Surrogate-model predictions

calcite-type CaCO₃(101̄4)/Sr(111) interface by ML-r2SCAN+rVV10 (remark: this method failed a lab check: a work of adhesion's change between two substrates) → ideal work of separation (W_sep) 0.61 J/m2
ruthenium diboride-type RuB₂(110)/CuZn(110) interface by ML-r2SCAN+rVV10 (remark: this method has passed no lab check, and failed one on pairs that react) → ideal work of separation (W_sep) 3 J/m2
Imma BaAg2(011) on I4/mmm NbGa3(101) by ML-r2SCAN+rVV10 → separation work 1.67 J/m2
cubic CdF₂(111) with an orthorhombic AlGaN₂(100) [wurtzite (11-20)] overlayer by ML-r2SCAN+rVV10 → separation work 2.07 J/m2
I4/mmm HfH2(101) on C2/m Hf2Te(100) by ML-r2SCAN+rVV10 → separation work 1.67 J/m2
cubic TiIr₃(100) with a bcc Li(100) overlayer by ML-r2SCAN+rVV10 → separation work 3.37 J/m2
tetragonal CuBSe₂(110) with a fcc Cu(110) overlayer by ML-r2SCAN+rVV10 (remark: this method failed a lab check: work of separation) → separation work 1.26 J/m2
rhombohedral NaInSe₂(011̄2) with a tetragonal Sn(110) overlayer by ML-r2SCAN+rVV10 (remark: this method failed a lab check: work of separation) → separation work 0.5 J/m2
monoclinic CuAl(001) with a tetragonal FeNi(100) overlayer by ML-r2SCAN+rVV10 → separation work 3.76 J/m2
cubic SrTiO₃(100) with a cubic PtAl(100) overlayer by ML-r2SCAN+rVV10 (remark: this method failed a lab check: work of separation) → separation work 1.31 J/m2
L12 ThRh₃(111) with a hexagonal Mn₅Ge₃(101̄0) overlayer by ML-r2SCAN+rVV10 → separation work 3.28 J/m2
half-Heusler HoNiSb(110) with a cubic GaAs(110) overlayer by ML-r2SCAN+rVV10 → separation work 1.33 J/m2
Pm-3m FeCo(110) on Pbcn W2C(010) by ML-r2SCAN+rVV10 → separation work 4.61 J/m2
hexagonal HfB₂(101̄1) with a hexagonal NiAs(101̄0) overlayer by ML-r2SCAN+rVV10 → separation work 2.29 J/m2
P63/mmc AgAlO2(10-10) on P42/mnm GeO2(110) by ML-r2SCAN+rVV10 → separation work 0.51 J/m2
R-3 CrI3(0001) on P-3m1 ZrSe2(0001) by ML-r2SCAN+rVV10 → separation work 0.29 J/m2